Values estimated by a neural network for possibly hypothetical materials

Compound; Space group; Method; Bulk modulus K [GPa]
Rb2Y2ZrS6; C2/m; ML-r2SCAN+rVV10; 38.9